| compound | space group | system | functional | remark | result |
|---|---|---|---|---|---|
| interface of AlAs1−xSbx (x = 0.75) with GaAs1−xPx (x = 0.1875), (001) orientation, at the in-plane lattice constant of InP | - | - | ML-HSE06 with spin–orbit coupling | this method failed a lab check | VBO (AlAs0.25Sb0.75 − GaAs0.8125P0.1875) 0.09 eV |
| orthorhombic germanium diphosphide | Pnma | (001) slab | ML-DFT-r2SCAN | - | ionization potential (IP) 5.80 eV |
| orthorhombic CoAlAs | Pmn21 | - | ML-DFT-r2SCAN | - | bulk elastic modulus 130 GPa |
| P6/mmm YSi2(10-10) on I4/mmm Ba2HfS4(001) | - | - | ML-r²SCAN+rVV10 | this method failed a lab check | work of separation 0.67 J/m² |